Ba₀.₅Sr₀.₅HfO₃/SrSnO₃, coherently strained to (001)-oriented Sr₀.₅Pb₀.₅SnO₃ by an ML model of a dielectric-dependent hybrid + SOC (remark: this method failed a lab check) → electron barrier from the first layer into the second -1.97 eV
a-Al-Sr-Si-Hf-O-N (cation ratio Al:Sr:Si:Hf = 38:27:23:12, N/(N+O) = 0.22) by ML-r2SCAN+rVV10 (remark: a learned potential made the glass) → Young's modulus 101 GPa
monoclinic Ca5 O6 Sr1 (C2/m), Liᵢ defect, defect formation energy minimized over growth conditions by ML-r2SCAN with HSE06 band edges (remark: further charges may be stable) → formation energy with Fermi level in mid gap 0.39 eV
(201)-oriented orthorhombic F4 K1 Nd1 surface (Pnma), from the bulk band edges by ML-HSE (remark: 4f levels left out) → ionization energy 9.50 eV
orthorhombic In1 Sb1 Se3 (Pnma), Li(In) defect by an ML model of the study of a defect (r2SCAN, against HSE06's band edges) (remark: further charges may be stable) → defect's formation energy in mid-gap, under the growth that favours it 0.67 eV
B1 CdO (100) covered by α-Ta (100) by ML-r2SCAN+rVV10 with HSE06 band edges (remark: this method failed a lab check) → electron barrier -1.07 eV
(001)-oriented monoclinic Hf1 K1 Sc1 Se4 surface (P2₁/m) by ML-r²SCAN → ionization energy 2.82 eV
hexagonal O22 Sn5 W8 (P6₃/m), Naᵢ defect, defect formation energy minimized over growth conditions by ML-r2SCAN with HSE06 band edges (remark: further charges may be stable) → formation energy with Fermi level in mid gap 0.13 eV